1. SiO2-B2O3-BaO-TiO2 glass (25 mol% B2O3, 11.2 mol% TiO2 and 10 mol% BaO, balance SiO2): ML-r2SCAN (remark: a learned potential made the glass) static relative permittivity εr 5.35